Estimates, from a fitted model

# ML-estimated highest phonon frequency [cm⁻¹]; ML-estimated heat conductivity [W/mK]; ML-estimated Young's modulus [GPa]; ML-estimated Debye temperature [K]
CuSe₂Br (P2₁/c, monoclinic) is 222, 1.50, 31.8, 178
Eu1.95Ca0.05Ru2O7 (Fd-3m) is 675, 3.78, 205, 438
GdY3Si4 is 349, 11.4, 152, 395
AlV₄Se₈ is 376, 2.02, 95, 295
PrMgO₃ (Pnma, orthorhombic) is 656, 4.41, 203, 495
Pr₀.₉₇MgAsO₀.₉₅F₀.₀₅ is 447, 3.46, 118, 356
BaS₅Te₂ is 392, 0.87, 30.9, 181
Cs₂PdBr₄ is 240, 0.79, 13.1, 110